Estimated by a model fitted to DFT

estimated HSE06 gives C on Zr's site next to Cl on O's site in monoclinic ZrO2 [P21/c] (remark: shallow levels aren't counted) a thermodynamic +5/+3 level above the valence band of 0.51 eV.

ML-estimated HSE06 gives substitutional Ga on the Al sublattice next to interstitial Cu in theta-Al2O3 (remark: shallow levels aren't counted) an energy of the +3/+2 transition above the valence band top of 0.34 eV.

ML-HSE06 gives the nearest-neighbour pair of one Ca atom in place of a host In atom and the Cd_In substitutional defect in bixbyite In2O3 [Ia-3] (remark: shallow levels aren't counted) a E(0/-1) − E_VBM of 1.13 eV.